formula  space group  method  Debye temperature from the mean lattice vibrational frequency [K]
Ge2NiPaS7Ta3  P1, no. 1  ML-r2SCAN meta-GGA  421
AuFO2Se  P4mm, no. 99  ML-r2SCAN+rVV10  571
ZrMo2  Fd-3m  ML-r2SCAN meta-GGA  343
Fe3O12S3Sr  Imma, no. 74  ML-r2SCAN+U  877
CdCl2Cs2S6V2  P1, no. 1  ML-r2SCAN meta-GGA  358
CuMnS6Te2  C2, no. 5  ML-r2SCAN+rVV10  352
CsF6Si  R-3, no. 148  ML-r2SCAN meta-GGA  599
BiCuS4Sn  Imma, no. 74  ML-r2SCAN meta-GGA  333
BaF6MgNi  P-31c, no. 163  ML-r2SCAN+U  500
Nb4B  P42/mnm  ML-r2SCAN meta-GGA  447
Ni4P2Sr  P42/mnm, no. 136  ML-r2SCAN meta-GGA  398
Ag3Ba4Fe2O28S6  P21/c, no. 14  ML-r2SCAN+U  822
Ba3HfIn5As2PSe8  Pmm2  ML-r2SCAN meta-GGA  248
ordered CeOI0.75Br0.25  P4mm, no. 99  ML-r2SCAN meta-GGA  355
As2O14Rb3Ta3  Cc, no. 9  ML-r2SCAN meta-GGA  675
Al2Ca3P4  Pnnm, no. 58  ML-r2SCAN meta-GGA  456
K2Ba4V3Co4S8  C2  ML-r2SCAN+U  347
lanthanum scandate  R3c, no. 161  ML-r2SCAN meta-GGA  589
ordered Mg0.5Cd0.5GeP2  I-4, no. 82  ML-r2SCAN meta-GGA  458
Rb2CdV2Se6Cl2  Cm  ML-r2SCAN meta-GGA  268
In5Sb3  I4/mcm, no. 140  ML-r2SCAN+rVV10  145
C4H8Cl4N3O2P3  Cc  ML-r2SCAN meta-GGA  1707
LaOPSe3  P-1, no. 2  ML-r2SCAN+rVV10  438
Ag3Se2TaTe2  Cmm2, no. 35  ML-r2SCAN+rVV10  235